junction between GaAs0.25Sb0.75 and AlSb, (001) orientation, at the in-plane lattice constant of InAs0.625Sb0.375 by ML-HSE06 with spin–orbit coupling (remark: this method failed a lab check) -> conduction band offset (AlSb relative to GaAs0.25Sb0.75) 0.9 eV
In0.5Ga0.5As0.3125P0.6875/Ge on InP(001) by ML-HSE06 with spin–orbit coupling (remark: this method failed a lab check) -> conduction band offset (Ge relative to In0.5Ga0.5As0.3125P0.6875) -0.2 eV
In0.4375Ga0.5625As/In0.5Al0.5As0.75P0.25 on InP(001) by ML-HSE06 with spin–orbit coupling (remark: this method failed a lab check) -> conduction band offset (In0.5Al0.5As0.75P0.25 relative to In0.4375Ga0.5625As) 0.6 eV
GaSb/In0.25Al0.6875Ga0.0625As on GaSb(110) by ML-HSE06 with spin–orbit coupling (remark: this method failed a lab check) -> conduction band offset (In0.25Al0.6875Ga0.0625As relative to GaSb) -0.4 eV